Mg2Sb3(BF4)4F9 [P1] / ML-r2SCAN + SOC / r2SCAN-calculated gap including spin-orbit effects 5.68 eV
Zn14Te7As2Se10 [R3m] / ML-r2SCAN + SOC / r2SCAN-calculated gap including spin-orbit effects 0.94 eV
rhombohedral SnIrF6 [R-3m, #166] / ML-r2SCAN + SOC / r2SCAN-calculated gap including spin-orbit effects 0.81 eV
tetragonal Al2HgO4 [I4_1/a, #88] / ML-r2SCAN + SOC / r2SCAN-calculated gap including spin-orbit effects 1.74 eV